Machine-learning estimates, not calculations

surrogate r2SCAN+rVV10 run on La(111)/ruthenium diboride-type OsB₂(110) (remark: this method has passed no lab check, and failed one on pairs that react) finished: work of separation = 3.28 J/m²